Surrogate-model predictions

Task: estimate the ML-estimated r²SCAN+rVV10 result for P63/mmc Ti(10-10) on P4/mbm Nb3Si2(100).
Answer: work of separation 4.7 J/m²

Task: estimate the ML-estimated r²SCAN+rVV10 result for a film of Fm-3m aluminum (110) on Pnma bismuth sulfide (100) (remark: this method failed a lab check: work of separation).
Answer: work of separation 0.71 J/m²

Task: estimate the ML-estimated r²SCAN+rVV10 result for a film of P6₃/mmc Ti₂AlC (0001) on Fd-3m LuRh₂ (100).
Answer: work of separation 4.34 J/m²

Task: estimate the ML-estimated r²SCAN+rVV10 result for a film of P6₃/mcm Zr₅Si₃ (10-10) on Pnma sodium pentasulfide (110) (remark: this method failed a lab check: work of separation).
Answer: work of separation 3.58 J/m²

Task: estimate the ML-estimated r²SCAN+rVV10 result for a film of Pm-3m TbZn (110) on I4/mcm Zr₂Ni (110).
Answer: work of separation 2.92 J/m²

Task: estimate the ML-estimated r²SCAN+rVV10 result for a film of I4/mcm pentaniobium trisilicide (100) on Pm-3n Mo₃Ge (100).
Answer: work of separation 4.35 J/m²

Task: estimate the ML-estimated r²SCAN+rVV10 result for Cmce CoGe2(110) on P4/mmm BaNb4O6(100).
Answer: work of separation 2.74 J/m²

Q: What does ML-estimated r²SCAN+rVV10 give for a film of I4mm PZT 50/50 (110) [perovskite (100)] on Fdd2 gold(III) oxide (110)?
A: The work of separation is 1.91 J/m².

Q: What does ML-estimated r²SCAN+rVV10 give for a film of R-3c aluminum fluoride (11-20) on P3₁21 germanium dioxide (10-11)?
A: The work of separation is 1.28 J/m².

Q: What does ML-estimated r²SCAN+rVV10 give for Ce(001) on Si-ended Mo5Si3(110) (W5Si3 structure) (remark: this method has passed no lab check, and failed one on pairs that react)?
A: The work of separation is 2.97 J/m².

Q: What does ML-estimated r²SCAN+rVV10 give for a film of Pnnm nickel diantimonide (010) on Fm-3m iridium (110)?
A: The work of separation is 3.44 J/m².

Task: estimate the ML-estimated r²SCAN+rVV10 result for P-43m Cu3NbSe4(110) on Fm-3m Tl2PtCl6(110).
Answer: work of separation 0.41 J/m²

Q: What does ML-estimated r²SCAN+rVV10 give for a film of R-3m diyttrium carbide (10-14) on Fm-3m scandium nitride (100) (remark: this method failed a lab check: work of separation)?
A: The work of separation is 1.49 J/m².

Task: estimate the ML-estimated r²SCAN+rVV10 result for a film of P4/mmm titanium aluminide (001) on P6₃/mmc beryllium (0001).
Answer: work of separation 4.2 J/m²

Task: estimate the ML-estimated r²SCAN+rVV10 result for Fddd TiSi2(001) on P4/mmm MnPt(101).
Answer: work of separation 3.61 J/m²

Task: estimate the ML-estimated r²SCAN+rVV10 result for Pm-3m TaIr3(111) on Fm-3m Au(100).
Answer: work of separation 3.36 J/m²

Q: What does ML-estimated r²SCAN+rVV10 give for a film of P6/mmm scandium diboride (11-20) on Fd-3m LuRh₂ (100)?
A: The work of separation is 4.37 J/m².

Q: What does ML-estimated r²SCAN+rVV10 give for P63/mmc Ta2AlC(0001) on Cmcm FeAl6(001)?
A: The work of separation is 4.25 J/m².

Q: What does ML-estimated r²SCAN+rVV10 give for Im-3m Mo(110) on Ibam Ti6Ge5(110)?
A: The work of separation is 4.31 J/m².

Task: estimate the ML-estimated r²SCAN+rVV10 result for a film of Fm-3m holmium monosulfide (100) on I4₁/amd tantalum borate (110) (remark: this method failed a lab check: work of separation).
Answer: work of separation 1.17 J/m²

Q: What does ML-estimated r²SCAN+rVV10 give for a film of Fm-3m titanium carbide (100) on P-4m2 Ga₂AsP (001) [zincblende (100)] (remark: this method failed a lab check: work of separation)?
A: The work of separation is 1.07 J/m².

Task: estimate the ML-estimated r²SCAN+rVV10 result for a film of Fm-3m rhodium (100) on R-3m boron suboxide (10-11) (remark: this method failed a lab check: work of separation).
Answer: work of separation 3.77 J/m²

Q: What does ML-estimated r²SCAN+rVV10 give for the palladium (001)/titanium monosilicide (110) (FeB structure) interface (remark: this method has passed no lab check, and failed one on pairs that react)?
A: The work of separation is 4.12 J/m².

Task: estimate the ML-estimated r²SCAN+rVV10 result for a film of I4/mcm dinickel boride (211) on Fd-3m MgCu₂ (110).
Answer: work of separation 3.45 J/m²